Machine-learning estimates, not calculations

cubic Li2Te(111) deposited on rhombohedral KNdTe2(10-11)
functional: surrogate r2SCAN+rVV10
ideal work of separation (W_sep): 0.33 J m-2

cubic ScPt(110) deposited on trigonal SrMg2Sb2(10-11)
functional: surrogate r2SCAN+rVV10
remark: this method failed a lab check: work of separation
ideal work of separation (W_sep): 1.35 J m-2

Fm-3m Pt(100) on I4/mcm Mo2B(211)
functional: surrogate r2SCAN+rVV10
ideal work of separation (W_sep): 5.15 J m-2

tetragonal Hf5Te4(110) deposited on rhombohedral CaPdF6(01-12)
functional: surrogate r2SCAN+rVV10
remark: this method failed a lab check: work of separation
ideal work of separation (W_sep): 3.02 J m-2

Pm-3m NiAl(110) on P4/mmm CoPt(100)
functional: surrogate r2SCAN+rVV10
ideal work of separation (W_sep): 3.47 J m-2

hexagonal Zr2InN(0001) deposited on rhombohedral Bi2GeTe4(0001)
functional: surrogate r2SCAN+rVV10
remark: this method failed a lab check: work of separation
ideal work of separation (W_sep): 2.34 J m-2

hexagonal Zr5Al3C(10-10) deposited on cubic Fe(100)
functional: surrogate r2SCAN+rVV10
ideal work of separation (W_sep): 4.12 J m-2

tetragonal Nb3Si2(100) deposited on hexagonal Re(0001)
functional: surrogate r2SCAN+rVV10
ideal work of separation (W_sep): 4.32 J m-2

I41/amd Sn(101) on Fm-3m Cu(110)
functional: surrogate r2SCAN+rVV10
ideal work of separation (W_sep): 2.25 J m-2

monoclinic HfZrO4(102) [ferroelectric hafnia (210)] deposited on orthorhombic NaMgF3(010)
functional: surrogate r2SCAN+rVV10
ideal work of separation (W_sep): 1.35 J m-2

tetragonal Nb4N5(100) deposited on tetragonal HfSiS(001)
functional: surrogate r2SCAN+rVV10
ideal work of separation (W_sep): 1.09 J m-2

hexagonal MoP(10-10) deposited on cubic HgF2(110)
functional: surrogate r2SCAN+rVV10
remark: this method failed a lab check: work of separation
ideal work of separation (W_sep): 1.35 J m-2

orthorhombic SrRuO3(100) deposited on hexagonal Nb2GaC(0001)
functional: surrogate r2SCAN+rVV10
ideal work of separation (W_sep): 3.71 J m-2

hexagonal Zr5Al3C(10-10) deposited on orthorhombic HfSi2(021)
functional: surrogate r2SCAN+rVV10
ideal work of separation (W_sep): 3.12 J m-2

F-43m AlAs(111)A on R3m Sb2TeSe2(0001)
functional: surrogate r2SCAN+rVV10
ideal work of separation (W_sep): 0.48 J m-2

orthorhombic NiGe(101) deposited on monoclinic Sc2Si2O7(110)
functional: surrogate r2SCAN+rVV10
remark: this method failed a lab check: work of separation
ideal work of separation (W_sep): 0.87 J m-2